Within ML-DFT (r2SCAN), a Ga1 Ni1 S3 Zn1(150) slab in C2221 is found to have a γ_surf of 0.60 J/m².
Within ML-DFT (r2SCAN), the (-113) surface of Cd2TiNbO5N in P-1 is found to have a γ_surf of 0.91 J/m².
a Ge1 Li1 Os1 V1(110) slab in F-43m was studied in ML-DFT (PBEsol), where its γ_surf equals 2.19 J/m².
Within ML-DFT (r2SCAN), a Li1 Na1 Se3(010) slab in Cmc21 is found to have a γ_surf of 0.21 J/m².
Within ML-DFT (r2SCAN), the (010) surface of Co6GeSi in Cmmm is found to have a γ_surf of 1.80 J/m².
Within ML-DFT (r2SCAN), an Ir1 Pd15 Te4(001) slab in P4/mmm is found to have a γ_surf of 0.58 J/m².
Within ML-DFT (r2SCAN), the (011) surface of TmPdGa2 in Cmcm is found to have a γ_surf of 1.40 J/m².
a Dy5 Ga2 Te9(001) slab in Immm was studied in ML-DFT (r2SCAN), where its γ_surf equals 0.34 J/m².
an Ac3 Cd2 In3(101) slab in Cmcm was studied in ML-DFT (r2SCAN), where its γ_surf equals 0.81 J/m².
an ordered Cd0.75Zn0.25Te(102) slab in I-42m was studied in ML-r2SCAN+rVV10, where its γ_surf equals 0.38 J/m².
Within ML-DFT (r2SCAN), an As2 O1 Pd7(101) slab in I4/mmm is found to have a γ_surf of 1.07 J/m².
Within ML-DFT (LDA), an Ag2 Fe4 Ge8 Ru11(110) slab in Cmm2 is found to have a γ_surf of 1.92 J/m².
Within ML-r2SCAN+rVV10, the (100) surface of AgIn2Se4 in P-42m is found to have a γ_surf of 0.39 J/m².
The (221) surface of Ni3Ge in Pm-3m was studied in ML-DFT (r2SCAN), where its γ_surf equals 2.09 J/m².
Within ML-r2SCAN+rVV10, a Ni2 Sn1 Te1(010) slab in Cmcm is found to have a γ_surf of 0.52 J/m².
a Fe1 In1 Zr2(100) slab in P4/mmm was studied in ML-DFT (r2SCAN), where its γ_surf equals 1.72 J/m².
Within ML-r2SCAN+rVV10, a F2 La2 O4 Sn1(100) slab in Cmmm is found to have a γ_surf of 0.84 J/m².
Within ML-DFT (r2SCAN), the (001) surface of Ba2Pd6Sb in C2/m is found to have a γ_surf of 0.80 J/m².
Within ML-DFT (r2SCAN), the (100) surface of SrBe(SeO4)2 in P-4 is found to have a γ_surf of 0.46 J/m².
an Ag1 S2 Sc1(106) slab in I-42d was studied in ML-DFT (r2SCAN), where its γ_surf equals 0.58 J/m².
Within ML-DFT (r2SCAN), a Hf2 N2 Po1(011) slab in Immm is found to have a γ_surf of 0.79 J/m².
a Ga2 Ge3 O1 Se6 Zn1(100) slab in P21 was studied in ML-DFT (r2SCAN), where its γ_surf equals 0.23 J/m².
a Ba6 Cu1 Pt1(0001) slab in R-3 was studied in ML-DFT (r2SCAN), where its γ_surf equals 0.31 J/m².
Within ML-DFT (r2SCAN), the (105) surface of AlP in I41md is found to have a γ_surf of 0.93 J/m².